Estimates from a network trained on simulations for real and hypothetical materials (not first-principles results):

[ML-r2SCAN+rVV10 with HSE06 band edges] GeSiSe3 in C2/m, Cl atom occupying a Se lattice site (Cl_{Se}) (remark: further charges may be stable): transition level above valence band (+1/0) = 0.90 eV
[ML-DD-RSH-CAM] In2MoO4(TeO3)2 in P21/c, Ge atom occupying an In lattice site (Ge_{In}) (remark: further charges may be stable): transition level above valence band (+1/0) = 3.41 eV
[ML-HSE06] Ba2GeTe2Se2 in P21/m, Ge vacancy (V_{Ge}) (remark: further charges may be stable): transition level above valence band (+1/0) = 0.57 eV
[ML-HSE06] ZnSe in P63mc, Mn atom occupying a Zn lattice site (Mn_{Zn}) (remark: further charges may be stable): transition level above valence band (+1/0) = 0.01 eV
[ML-HSE06] MgGeTe2 in R-3m, C atom occupying a Ge lattice site (C_{Ge}) (remark: further charges may be stable): transition level above valence band (+1/0) = 0.11 eV
[ML-HSE06] MoO3 in Pbcn, O vacancy (remark: further charges may be stable): transition level above valence band (+1/0) = 2.90 eV
[ML-DD-RSH-CAM] NaLi2LaAsP in Cm, As vacancy (V_{As}) (remark: further charges may be stable): transition level above valence band (+1/0) = 1.41 eV
[ML-HSE06] SrCa2F6 in P-6, interstitial F (remark: further charges may be stable): transition level above valence band (+1/0) = 0.77 eV
[ML-DD-RSH-CAM] LaTi2O6(ClO3) in Pbcm, Ti-on-La antisite defect (Ti_{La}) (remark: further charges may be stable): transition level above valence band (+1/0) = 3.14 eV
[ML-DD-RSH-CAM] CdGeAs2 in I-42d, Co atom occupying a Ge lattice site (Co_{Ge}) (remark: further charges may be stable): transition level above valence band (+1/0) = 0.01 eV
[ML-r2SCAN with HSE06 band edges] monoclinic KLuW2O8, K vacancy (V_{K}) (remark: further charges may be stable): transition level above valence band (+1/0) = 0.71 eV
[ML-DD-RSH-CAM] Ca4ZnO5 in C2/m, O vacancy (remark: further charges may be stable): transition level above valence band (+1/0) = 4.39 eV
[ML-r2SCAN with HSE06 band edges] PbTi15O32 in P-4m2, interstitial O (O_{i}) (remark: further charges may be stable): transition level above valence band (+1/0) = 1.44 eV
[ML-r2SCAN+rVV10 with HSE06 band edges] BaGe2As2 in P42mc, Se on As's site (remark: further charges may be stable): transition level above valence band (+1/0) = 0.69 eV
[ML-r2SCAN with HSE06 band edges] Li4PbRhO6 in C2, interstitial O (remark: further charges may be stable): transition level above valence band (+1/0) = 0.79 eV
[ML-HSE06] ordered In0.25Al0.75Sb in P-43m, Sn atom occupying an In lattice site (Sn_{In}) (remark: further charges may be stable): transition level above valence band (+1/0) = 1.41 eV
[ML-HSE06] Cu2CdSiSe2S2 in C2, Ni on Cu's site (remark: further charges may be stable): transition level above valence band (+1/0) = 0.72 eV
[ML-DD-RSH-CAM] AlVO4 in Cmcm, O vacancy (remark: further charges may be stable): transition level above valence band (+1/0) = 4.70 eV
[ML-HSE06] CsLiGa2Te2S2 in C2/m, Cs vacancy (V_{Cs}) (remark: further charges may be stable): transition level above valence band (+1/0) = 0.19 eV
[ML-HSE06] Cu2MgSiTe4 in I-42m, Sn atom occupying a Cu lattice site (Sn_{Cu}) (remark: further charges may be stable): transition level above valence band (+1/0) = 1.17 eV
[ML-HSE06] RaMg3TiN4 in I41/a, Ni atom occupying a Mg lattice site (Ni_{Mg}) (remark: further charges may be stable): transition level above valence band (+1/0) = 0.78 eV
[ML-DD-RSH-CAM] Ba3In2O6 in I4/mmm, Dy atom occupying a Ba lattice site (Dy_{Ba}) (remark: further charges may be stable; 4f levels left out): transition level above valence band (+1/0) = 3.13 eV
[ML-r2SCAN with HSE06 band edges] Mg2SnSiP4 in I-4, P vacancy (V_{P}) (remark: further charges may be stable): transition level above valence band (+1/0) = 1.19 eV
[ML-r2SCAN+rVV10 with HSE06 band edges] YBiAlTe3 in P-3m1, Bi vacancy (remark: further charges may be stable): transition level above valence band (+1/0) = 0.11 eV
[ML-HSE06] Mg3V2O8 in R-3m, Al atom occupying a Mg lattice site (Al_{Mg}) (remark: further charges may be stable): transition level above valence band (+1/0) = 3.99 eV
[ML-r2SCAN with HSE06 band edges] Li4HfGeO6 in C2, Hf-on-Li antisite defect (Hf_{Li}) (remark: further charges may be stable): transition level above valence band (+1/0) = 5.12 eV
[ML-HSE06] Sr3Ti2O7 in I4/mmm, vanadium atom occupying a Sr lattice site (remark: further charges may be stable): transition level above valence band (+1/0) = 2.86 eV
[ML-r2SCAN with HSE06 band edges] Ca2Si in Pnma, Si vacancy (remark: further charges may be stable): transition level above valence band (+1/0) = 0.65 eV
[ML-HSE06] BiCuPdSe3 in P212121, Mn atom occupying a Cu lattice site (Mn_{Cu}) (remark: further charges may be stable): transition level above valence band (+1/0) = 0.95 eV
[ML-r2SCAN+rVV10 with HSE06 band edges] MgAl2Se4 in R-3m, Fe on Mg's site (remark: further charges may be stable): transition level above valence band (+1/0) = 0.79 eV
[ML-HSE06] BS2 in P21/c, P atom occupying a S lattice site (P_{S}) (remark: further charges may be stable): transition level above valence band (+1/0) = 0.46 eV
[ML-r2SCAN+rVV10 with HSE06 band edges] BaMg5Bi4 in P-3m1, Ta atom occupying a Mg lattice site (Ta_{Mg}) (remark: further charges may be stable): transition level above valence band (+1/0) = 0.43 eV